Rough figures, taken from calculations and perturbed at random.

Q: What is the approximate HSE06 migration barrier (in all three dimensions) for Taᵢ migration in garnet Y₃Al₅O₁₂ (Ia-3d, net charge +5) (remark: In r2SCAN a form with the displaced host atom further from the guest, or the host further rearranged, lies up to 0.5 eV below the lowest compact form)? A: 2.09 eV.
Result for substitutional Mg on the Ge site at the GaAs/Ge(110) interface (1.46×10¹⁴ per cm²), approximate HSE06 level, segregation energy (from the interior of Ge): about -0.44 eV.
If you need the unrelaxed work of separation for monolayer GaTe on Cd(0001), approximate r²SCAN+rVV10 gives about 0.40 J/m².
[approximate r²SCAN] The segregation energy per defect for a (10-14) Ru GB with S solute occupying the substitutional site with less free volume is -2.06 eV.
The table lists the approximate HSE06 binding energy (positive if they attract) (N_O(-1) + Nb_Sn(+1) → N_O–Nb_Sn(0)) for the niobium-nitrogen pair (Nb_Sn–N_O) in cassiterite (SnO₂) as about 0.82 eV.
For a system consisting of diffusion of the Co_Ag-v_Ag complex in Ag, the approximate r²SCAN vacancy formation energy is 1.53 eV.
With approximate r²SCAN+rVV10 with HSE06 band edges, the conduction offset (film less substrate) for an orthorhombic NdGaO₃(100)/perovskite GdScO₃(100) junction (remark: 4f levels left out) is -1.0 eV.
Within approximate r²SCAN, the segregation energy (from the interior of Si) for O as an interstitial at the interface of Si0.75Ge0.25 on Si(110) (0.6×10¹⁴ per cm²) (remark: the alloy is an ordered stand-in) comes to -0.1 eV.
